Task: estimate the ML-r²SCAN+rVV10 result for GaPdCa$_2$ (01$\bar{1}$5) (R3m).
Answer: WF 3.08 eV

Task: estimate the ML-r²SCAN result for Ag$_8$In$_2$Sr$_3$Se$_8$S$_2$ (P2$_1$/c).
Answer: formation energy per atom -0.85 eV atom⁻¹

Q: What does ML-r²SCAN+rVV10 with HSE06 band edges give for monolayer WSi$_2$N$_4$ supported on Td-MoTe$_2$ (remark: this method failed a lab check)?
A: The electron injection barrier is 1.68 eV.

Q: What does ML-r²SCAN+rVV10 give for K$_{15}$Ba$_5$Bi$_8$Te$_{12}$Au$_8$ (I4/mmm)?
A: The bulk modulus B$_0$ is 28.2 GPa.

Q: What does ML-HSE06 give for Mg$_{In}$ in In$_2$O$_3$ (R$\bar{3}$c) (remark: further charges may be stable)?
A: The acceptor ionization energy (0/1-) is 0.71 eV.

Task: estimate the ML-HSE06 result for Mg$_2$TeS (P3m1).
Answer: predicted energy band gap 2.42 eV

Task: estimate the ML-r²SCAN result for the a-ZrO$_2$–largely disordered SrCr interface (remark: a learned potential made the glass).
Answer: work of separation with slabs frozen at the interface geometry 3.50 J/m²

Task: estimate the ML-r²SCAN result for the (111) surface of LaRu2Ge2N (Fm-3m).
Answer: surface energy σ 1.32 J/m²